Values estimated by a neural network for known or invented materials (not calculations).

We ran ML-r2SCAN on IrV3 [Cmcm] and found that its luminous transmittance T_lum for a 10 nm thin film is 12.3 %.
We ran ML-r2SCAN on AgCa8Ni3Pd2Zn4 [Amm2] and found that its luminous transmittance T_lum for a 10 nm thin film is 36.4 %.